Machine-learning estimates, not calculations

Formula & Space group & Case & Functional & Result \\
\hline
monoclinic hafnia & P2_1/c, monoclinic & Mg_Hf–O_i center & estimated HSE06 & complex binding energy (positive if bound) for (Mg_Hf-O_i)× from Mg_Hf× + O_i× 1.41 eV \\
SiC & F-43m & I migration by the vacancy mechanism, 3C, on Si's site, paired with a vacancy of Si, charge 0 & ML-HSE06 & migration barrier 4.89 eV \\